Rough figures, taken from calculations and perturbed at random

We ran approximate HSE06 on the Si–vacancy complex (Si(Al)–V(N)) in 2H-AlN (remark: Si_Al–v_N(-4) may not be converged) and found that its binding energy for Si(Al)⁻ + V(N)²⁻ + e⁻ -> (Si(Al)-V(N))⁴⁻ (positive if bound) is 3.02 eV.
We ran approximate HSE06 on the Si–O complex (Si(C)–O(i)) in 4H-SiC and found that its binding energy for Si(C)⁰ + O(i)⁰ -> (Si(C)-O(i))⁰ (positive if bound) is 0.55 eV.